Estimated by a model fitted to DFT

[ML-predicted HSE06] wurtzite zinc oxide in #186, nearest-neighbor Ca_Zn–Si_Zn pair: E_bind for Fermi energy at mid-gap (positive means attraction) = 0.14 eV
[ML-predicted HSE06] 4H-silicon carbide, nearest-neighbor C_Si–Cu_i pair: E_bind for neutral pair from neutral constituents (positive means attraction) = 1.55 eV
[surrogate HSE06] rocksalt magnesium oxide, nearest-neighbor C_O–K_i pair: E_bind for (C_O-K_i)^5+ formed from C_O^4+ + K_i^+ (positive means attraction) = -0.95 eV
[estimated HSE06] wurtzite gallium nitride, diffusion of interstitial Sc, triply positive: migration barrier = 1.64 eV
[ML-HSE06] monoclinic HfO2 in P21/c, Y on Hf's site next to interstitial K (remark: shallow levels aren't counted): donor level (+/0) above E_v = 0.3 eV
[ML-HSE06] zincblende gallium arsenide in #216, nearest-neighbor Sr_Ga–C_i pair: E_bind for (Sr_Ga-C_i)^+ formed from Sr_Ga^0 + C_i^+ (positive means attraction) = 1.1 eV
[ML-predicted HSE06] IGZO in #10, nearest-neighbor Mg_Zn–Mn_Ga pair, alloy in an ordered configuration (remark: shallow levels aren't counted): donor level (+/0) above E_v = 1.14 eV
[ML-r²SCAN] β-silicon nitride, diffusion of interstitial Zn, doubly positive: migration barrier = 0.03 eV
[ML-estimated HSE06] alpha-aluminum oxide in #167, nearest-neighbor P_O–Si_Al pair: E_bind for Fermi energy at the conduction band edge (positive means attraction) = 0.51 eV
[ML-HSE06] diamond cubic silicon, nearest-neighbor S_Si–Cu_i pair: E_bind for (S_Si-Cu_i)^+ formed from S_Si^0 + Cu_i^+ (positive means attraction) = 0.94 eV
[ML-HSE06] 2H-molybdenum disulphide in #194, nearest-neighbor K_Mo–N_i pair (remark: shallow levels aren't counted): donor level (+/0) above E_v = 0.02 eV
[ML-estimated HSE06] wurtzite aluminum nitride, nearest-neighbor Re_Al–Sc_Al pair: E_bind for neutral pair from neutral constituents (positive means attraction) = 0.27 eV